A fitted model's guesses for known or invented materials (not first-principles results):

We ran ML-HSE06 hybrid DFT on Ca3Sc2O6 (R3) and found that its predicted bandgap is 5.42 eV. We ran ML-r2SCAN meta-GGA on orthorhombic HfMnPtRh intermetallic (Amm2) and found that its shear modulus G is 62 GPa.